Crystal & Symmetry & Method & Energy span of the magnon dispersion [meV] \\
\hline
Zr2RuGe & P21/m & ML-r2SCAN meta-GGA & 157 \\